Rough figures, taken from calculations and perturbed at random

| Crystal | Space group | System | Method | Remark | ε(+/0) − Ev [eV] |
|---|---|---|---|---|---|
| monoclinic HfO2 | P21/c | Sc on Hf's site next to Sc on Hf's site | approximate HSE06 | the host may rearrange around Sc_Hf–Sc_Hf(+1) | 0.71 |